Estimates from a network trained on simulations (not calculations).

Crystal  Symmetry  Functional  Hole effective mass along [001] [mₑ]
Ag5Ni2F12  P21  ML-r2SCAN+U  11
Ba8Sr12P10S5  Imm2  ML-r2SCAN+rVV10  2.1
AlPS  Pbca  ML-DFT-r2SCAN  2.5
ScWO4Cl  P-1  ML-DFT-r2SCAN  1.1
La3Y3Sc2Tl8S16  R-3m  ML-r2SCAN+rVV10  0.3
CsNb6Br11  P6322  ML-r2SCAN+rVV10  7
Ca2LaFeSe5  Cmc21  ML-r2SCAN+U  1.6
Ba3Sr3Hf4Ir2O18  P63mc  ML-r2SCAN+U  6
Y2(SO4)3  R-3c  ML-DFT-r2SCAN  7
BiGa(TeO3)3  P212121  ML-DFT-r2SCAN  6
ordered Cs0.75Na0.25Pb  Cmcm  ML-DFT-r2SCAN  0.8
AgSn3PS5  P3m1  ML-r2SCAN+rVV10  4